amorphous Si79Be21 oxide
functional: ML-r²SCAN+rVV10
remark: a learned potential made the glass
formation energy: -2.95 eV/atom

amorphous Mo46Hf45Zr9
functional: ML-r2SCAN meta-GGA
remark: a learned potential made the glass
formation energy: 0.13 eV/atom

amorphous Si0.79N0.15H0.06 (2.211 g/cc)
functional: ML-r²SCAN+rVV10
remark: a learned potential made the glass
formation energy: -0.01 eV/atom

amorphous ZnO-SnO2-MgO (molar ratio 43:36:21)
functional: ML-r²SCAN+rVV10
remark: a learned potential made the glass
formation energy: -1.90 eV/atom

amorphous Ni89B6Ta5
functional: ML-r2SCAN meta-GGA
remark: a learned potential made the glass
formation energy: 0.03 eV/atom

amorphous Te59Ge26Ba15
functional: ML-r²SCAN+rVV10
remark: a learned potential made the glass
formation energy: -0.31 eV/atom

amorphous Si0.61B0.24Zr0.15O1.28N0.4
functional: ML-r²SCAN+rVV10
remark: a learned potential made the glass
formation energy: -2.45 eV/atom

amorphous Ge35Se30Te22Mg13
functional: ML-r²SCAN+rVV10
remark: a learned potential made the glass
formation energy: -0.27 eV/atom

amorphous Si87Sr7Sn6 oxynitride with 35% N
functional: ML-r²SCAN+rVV10
remark: a learned potential made the glass
formation energy: -2.18 eV/atom

amorphous B55Ba45 oxynitride with 50% N
functional: ML-r²SCAN+rVV10
remark: a learned potential made the glass
formation energy: -2.08 eV/atom

amorphous Sb42Te30S28
functional: ML-r²SCAN+rVV10
remark: a learned potential made the glass
formation energy: -0.10 eV/atom

amorphous SiO2-P2O5-Nb2O5 (molar ratio 77.3:11.7:11)
functional: ML-r²SCAN+rVV10
remark: a learned potential made the glass
formation energy: -2.79 eV/atom

amorphous Se44Ge29Sb27
functional: ML-r²SCAN+rVV10
remark: a learned potential made the glass
formation energy: -0.08 eV/atom

amorphous Zr77Ni19Mo4
functional: ML-r2SCAN meta-GGA
remark: a learned potential made the glass
formation energy: -0.05 eV/atom

amorphous Si56Se29Te15
functional: ML-r²SCAN+rVV10
remark: a learned potential made the glass
formation energy: -0.09 eV/atom

amorphous Sb63As24W13
functional: ML-r²SCAN+rVV10
remark: a learned potential made the glass
formation energy: 0.14 eV/atom

amorphous S86Al14 (2.377 g/cc)
functional: ML-r²SCAN+rVV10
remark: a learned potential made the glass
formation energy: -0.08 eV/atom

amorphous Mg54Ti24Fe22 oxide
functional: ML-r²SCAN+rVV10
remark: a learned potential made the glass
formation energy: -2.88 eV/atom

amorphous Si0.87Zr0.13ON0.67
functional: ML-r²SCAN+rVV10
remark: a learned potential made the glass
formation energy: -2.18 eV/atom

amorphous Nb0.82Y0.13B0.05O1.09N0.82
functional: ML-r²SCAN+rVV10
remark: a learned potential made the glass
formation energy: -2.21 eV/atom

amorphous C11Si89 (2.317 g/cc)
functional: ML-r²SCAN+rVV10
remark: a learned potential made the glass
formation energy: 0.29 eV/atom

amorphous Si0.49Y0.29Al0.22O1.31N0.29
functional: ML-r²SCAN+rVV10
remark: a learned potential made the glass
formation energy: -2.92 eV/atom

amorphous La39S31Te30
functional: ML-r²SCAN+rVV10
remark: a learned potential made the glass
formation energy: -1.70 eV/atom

amorphous HfO2-SiO2-Ta2O5 (molar ratio 64.9:28.7:6.4)
functional: ML-r²SCAN+rVV10
remark: a learned potential made the glass
formation energy: -3.40 eV/atom

amorphous Si60Mg40 oxynitride with 48% N
functional: ML-r²SCAN+rVV10
remark: a learned potential made the glass
formation energy: -2.06 eV/atom

amorphous SiO2-La2O3-TiO2 (molar ratio 94.9:2:3.1)
functional: ML-r²SCAN+rVV10
remark: a learned potential made the glass
formation energy: -3.02 eV/atom

amorphous In2O3-ZnO-SnO2 (26.6 mol% In2O3 and 25.3 mol% SnO2, balance ZnO)
functional: ML-r²SCAN+rVV10
remark: a learned potential made the glass
formation energy: -1.70 eV/atom

amorphous Co58Si29B13
functional: ML-r2SCAN meta-GGA
remark: a learned potential made the glass
formation energy: -0.16 eV/atom

amorphous Se65Te13As12La10
functional: ML-r²SCAN+rVV10
remark: a learned potential made the glass
formation energy: -0.27 eV/atom

amorphous As10Si90
functional: ML-r²SCAN+rVV10
remark: a learned potential made the glass
formation energy: 0.16 eV/atom

amorphous Ti48Ba29Cu23 oxide
functional: ML-r²SCAN+rVV10
remark: a learned potential made the glass
formation energy: -2.99 eV/atom

amorphous Ge58Fe27Hf15
functional: ML-r²SCAN+rVV10
remark: a learned potential made the glass
formation energy: 0.00 eV/atom